interface of Ge1−xSnx (x = 0.125) with Si1−xGex (x = 0.65625) (substrate: Si0.75Ge0.25(001)) by ML-HSE06 + SOC → estimated band gap E_g of Ge0.875Sn0.125 0.24 eV
FeTb4Pr2O10 in P21/c by ML-r2SCAN+U (remark: 4f levels left out) → estimated derivative of the band gap with respect to ln V 1.9 eV
trigonal Ti2Nb2CoNiTe12 in P-3m1, #164 by ML-r2SCAN+rVV10 → volume-normalised absorption cross-section of a small spherical particle in water over 700–1350 nm 6.4 μm²/μm³
cubic CoCr2O4(111)/cubic CdS(110) heterojunction, lattice match 2 by ML-r2SCAN+rVV10 with HSE06 band edges → E_c(CoCr2O4) - E_c(CdS) 1.9 eV
monoclinic Bi2O3 in P2_1/c, #14, (11-1) surface plane by ML-r²SCAN → estimated surface gap 2.7 eV
V5Co3 in P4/mmm by ML-r²SCAN → transport spin polarisation 10 %
orthorhombic Pt2CuSi4 in Pcca, #54 by ML-r²SCAN → reflectance (λ = 450 nm) 47 %
orthorhombic YAu2Zn4 in Cmcm, #63 by ML-r²SCAN → unscreened Drude plasma frequency ħω_p 5.1 eV